Approximate values from a learned model for materials that may not exist (not first-principles results):

| Formula | Theory | Remark | n-type SBH [eV] |
|---|---|---|---|
| MgIr2 contact to AlN(000-1) | ML-r2SCAN with HSE06 band edges | this method failed a lab check | 2.33 |